Estimates for ideal, clean interfaces

ML-estimated r2SCAN+rVV10 predicts that TiAl(101) on PdCoO2(01−11) (delafossite structure) (remark: this method has passed no lab check, and failed one on pairs that react) has a separation work of 4.59 J m⁻².
ML-estimated r2SCAN+rVV10 predicts that FeSi-type RhSi(001) with a RuAl(110) overlayer (remark: this method has passed no lab check, and failed one on pairs that react) has a separation work of 3.62 J m⁻².